Calculated results with some random noise added

With approximate HSE06, we obtain for the Ca_Ga-N_O complex in β-Ga2O3 (C2/m) an energy of the -1/-2 transition above the valence band top of 3.11 eV. With approximate HSE06, we obtain for a Ga interstitial beside Ca on the Ga site in wurtzite GaN a binding energy (Fermi level at the conduction band's bottom) of 0.67 eV.